| compound | space group | functional | result |
|---|---|---|---|
| monoclinic Y2SO6 | P2/c | ML-r2SCAN, quasi-harmonic to first order | r²SCAN orientation-averaged coefficient of linear thermal expansion at room temperature 8.8 ×10⁻⁶ K⁻¹ |
| Nb2AuC | P63/mmc | ML-r²SCAN | average linear thermal expansivity at room temperature 7.4 ×10⁻⁶ K⁻¹ |
| tetragonal Ag2GaAlO4 | I-4 | ML-r2SCAN, quasi-harmonic to first order | r²SCAN orientation-averaged coefficient of linear thermal expansion at room temperature 5.8 ×10⁻⁶ K⁻¹ |
| Hf2Ni2Si4B | I4/mmm | ML-r2SCAN, quasi-harmonic to first order | r²SCAN orientation-averaged coefficient of linear thermal expansion at room temperature 8.4 ×10⁻⁶ K⁻¹ |